Estimates for ideal, clean interfaces

- Pbcn W2C(010) on P-6m2 WC(11-20): ML-predicted r2SCAN+rVV10 ideal work of separation 5.8 J/m2
- CaZnF4(001) on top of ZnGeP2(100): ML-predicted r2SCAN+rVV10 ideal work of separation 0.9 J/m2
- TaP(103) on top of CaWO4(112): ML-predicted r2SCAN+rVV10 (remark: this method failed a lab check: work of separation) ideal work of separation 0.9 J/m2
- RuAl(110) on LiTaO3(10−10) (lithium niobate structure): ML-predicted r2SCAN+rVV10 (remark: this method failed a lab check: a work of adhesion's change between two substrates) ideal work of separation 1.4 J/m2